Surrogate-model predictions

## ferroelectric orthorhombic HfO$_{2}$, Hf-site Si next to Hf-site C
surrogate HSE06 results
remark: shallow levels aren't counted
E$_{c}$ − ε(4-/2-): 1.09 eV